A fitted model's guesses (not first-principles results)

Cu₂Zn₅ (space group P4/mbm, no. 127) by ML-r2SCAN → reflectivity (450 nm) 71.4 %
Sr2TeSe (space group R-3m) by ML-r²SCAN+rVV10 → density ρ 4.74 g/cm^3
La4As3Te (space group Cmmm) by ML-r2SCAN → net spin moment 0.000 μB/atom
RbBrCl₄ (space group C2/c, no. 15) by ML-r²SCAN+rVV10 → longitudinal sound velocity 2.70 km s⁻¹
MgAg4S3 (space group Cmcm) by ML-r²SCAN shifted to the HSE06 gap → zero-frequency electronic refractive index 2.63
GeSn2S4 (space group Fd-3m) by ML-r2SCAN → summed IR intensity ΣI_IR 4515 km/mol
SiZnIn₆ (space group P4/mmm, no. 123) by ML-r2SCAN → DOS at the Fermi level 0.415 per eV per atom
FePd4PtAs (space group P4/mmm) by ML-r2SCAN → largest sphere-integrated spin magnetic moment 3.58 μB